Wherever a method is named below, the value is a machine-learned estimate of what it would give, not a calculation or measurement. Some random noise has been added.

ML-predicted DFT-HSE06 binding energy of the complex for neutral pair from neutral constituents (positive means attraction) for Li_i–Pd_Si in zinc-blende SiGe (atomically ordered alloy): 1.59 eV.
Modelling TiAl(101) bonded to La2SiO5(-101) with an amount of oxygen equivalent to 1/3 ML in between (remark: not checked against measurements) with ML-predicted DFT-r2SCAN, one finds that the relaxed work of separation (cost per unit area of detaching the film, with the impurity on the more favourable face) is 0.96 J/m2.
For a layer of RuAl(110) on a substrate of LaScO3(001) with 7.5 hydrogen atoms per square nanometre sandwiched between them (remark: not checked against measurements), we find the ML-predicted DFT-r2SCAN interfacial work of separation to be about 1.1 J/m2.
In the ML-predicted r2SCAN+rVV10 description of Re(0001) on La2SiO5(-101) with an amount of carbon equivalent to 0.18 ML where the two meet (remark: this method failed a lab check: a work of adhesion's change between two substrates), the work of separation (relaxed separated slabs minus the joined interface, per unit area, with the impurity on its preferred side) is 1.3 J/m2.
ML-predicted DFT-HSE06 puts the stepwise interstitial binding energy for the complex formed when interstitial lithium joins a vacancy whose nearest neighbours include two C in silicon-I (remark: all defects neutral) at 2.7 eV.
Property: interstitial trapping energy (energy before capture minus energy after, neutral charge states throughout); system: an interstitial copper atom trapped by a single PV defect in Si (silicon); ML-predicted DFT-HSE06 value: 3.96 eV.
Here the binding energy (positive if they attract) (between neutral defects) for a Li–Ta defect pair (Li(i)–Ta(Si)) in diamond cubic Si is given by ML-predicted DFT-HSE06 as 0.8 eV.
Turning to a cluster of three Ge and one Te substituted next to a vacancy in diamond cubic Si (Fd-3m), the ML-predicted DFT-HSE06 total binding energy (energy released on assembling the neutral cluster from isolated neutral defects) amounts to about 4.6 eV.
